# Neural-network predictions for real and hypothetical materials (not calculations)

ML-DFT-r2SCAN predicts that Ag3In3SiS8 [R-3m] has a valence-band hole effective mass of 0.6 m0. ML-r2SCAN and r2SCAN+rVV10 predicts that CuAuGeSe3 [Fdd2] has an ε∞ of 12. ML-HSE06 + spin-orbit coupling gives the interface of Hg0.125Zn0.875Te with InAs on ZnTe(001) (remark: this method failed a lab check) a band offset VBM(Hg0.125Zn0.875Te) − VBM(InAs) of 0.0 eV. ML-DFT-r2SCAN predicts that the neutral zirconium vacancy (V_Zr) in SrZrF6 [P21/c] (Zr-rich chemical potentials) has a defect formation energy of 16.5 eV. ML-r2SCAN+rVV10 with HSE06 band edges gives MnSb(10-10)/MoO3(100) (remark: this method failed a lab check) an electron Schottky barrier of 0.3 eV. ML-r2SCAN+rVV10 predicts that glassy Si0.69Ti0.26P0.05O1.4N0.42 (remark: a learned potential made the glass) has a gravimetric density of 2.8 g/cm³. ML-r2SCAN+rVV10 predicts that C26H28N6O4S2 [P-1] has a valence-band hole effective mass of 10 m0. ML-DFT-HSE06 gives Li6InN3 [P63/m] an estimated Eg of 2.1 eV. ML-DFT-r2SCAN gives ScTi6VCo8Bi3Sb5 [P-1] a valence-band hole effective mass of 2.5 m0. ML-r2SCAN+U predicts that Na2Ca5PuTiCoO12 [P4bm] has an estimated Eg of 1.4 eV. ML-HSE06 + spin-orbit coupling gives In0.125Al0.875As/In0.5625Ga0.4375As0.3125P0.6875 on GaAs(001) (remark: this method failed a lab check) a band offset CBM(In0.5625Ga0.4375As0.3125P0.6875) − CBM(In0.125Al0.875As) of -0.2 eV. ML-DFT-r2SCAN gives Er(NO3)3 [P21/c] a me* of 4 m0. ML-r2SCAN+rVV10 predicts that Fe(100) covered by Pd3S(111) (remark: this method failed a lab check) has a work of separation of 3.7 J/m^2. ML-DFT-r2SCAN predicts that a-Co63Fe19P18 (remark: a learned potential made the glass) has a ΔE_form of -0.1 eV/atom. ML-r2SCAN+rVV10 with HSE06 band edges predicts that antimony-site silicon (Si_Sb) in In15Sb5Se8S12 [P21] (remark: further charges may be stable) has an ε(0/-) − Ev of 0.7 eV. ML-r2SCAN+rVV10 predicts that C22H42P2 [P-1] has an estimated Eg of 4.3 eV. ML-DFT-r2SCAN predicts that ZnAl4As4Se [R3m] has a static εr of 10. ML-r2SCAN+rVV10 gives the neutral indium vacancy (V_In) in In7GaAs8 [F-43m] (In-rich chemical potentials) a defect formation energy of 3.5 eV. ML-DFT-r2SCAN gives CaPtZnHf [Fmmm] an estimated Eg of 0.0 eV. ML-DFT-r2SCAN predicts that Er3Sc2Ga4 (10-10) [P-6] has a surface energy σ of 1.4 J/m^2. ML-r2SCAN+rVV10 with HSE06 band edges gives InGaAs2(100) [zincblende (110)] deposited on BaBi2O4(100) (C2/m), fit 2 a band offset VBM(InGaAs2) − VBM(BaBi2O4) of 2.1 eV. ML-DFT-HSE06 gives glassy SiO2–Al2O3–TiO2–SrO (66.3 mol% SiO2, 18.3 mol% Al2O3, 8.3 mol% TiO2, 7.1 mol% SrO) (remark: a learned potential made the glass) an estimated energy gap including band tails of 4.7 eV. ML-HSE06 + spin-orbit coupling gives the interface of GaP with MgS0.5625Se0.3125Te0.125 on InP(001) (remark: this method failed a lab check) a band offset VBM(GaP) − VBM(MgS0.5625Se0.3125Te0.125) of 1.3 eV. ML-DFT-r2SCAN predicts that crystalline MoScC2 on amorphous ZrO2 (remark: a learned potential made the glass; this method failed a lab check) has an effective metal work function of 4.0 eV. ML-r2SCAN+rVV10 with HSE06 band edges predicts that MgSiN2(010) deposited on Bi2Se3(0001) has a band offset VBM(MgSiN2) − VBM(Bi2Se3) of -0.7 eV. ML-DFT-r2SCAN gives the (100) surface of LaOF [Cmmm] an E_vac − E_VBM of 5.6 eV. ML-r2SCAN+rVV10 gives Tb(10-11) covered by YGe(010) (remark: this method failed a lab check) a work of separation of 2.0 J/m^2. ML-DFT-r2SCAN gives TaMoSi2 [Pmmn] an estimated Eg of 0.0 eV. ML-r2SCAN with hybrid band edges predicts that a-Ti0.6Hf0.4O2 in contact with GaSb (remark: a learned potential made the glass; this method failed a lab check) has a conduction band offset (CBO, Ti0.6Hf0.4O2 relative to GaSb) of 1.1 eV. ML-DFT-r2SCAN gives ErNbO4 [C2/c] a modulus of rigidity of 69 GPa. ML-DFT-r2SCAN gives crystalline Hf3ZrN4 on amorphous ZrO2 (remark: a learned potential made the glass) a work of adhesion Wad for rigid separation of 2.9 J/m^2. ML-HSE06 + spin-orbit coupling predicts that the interface of In0.6875Al0.3125P with Si0.84375Ge0.15625 on GaAs(001) (remark: this method failed a lab check) has a band offset VBM(In0.6875Al0.3125P) − VBM(Si0.84375Ge0.15625) of -0.5 eV.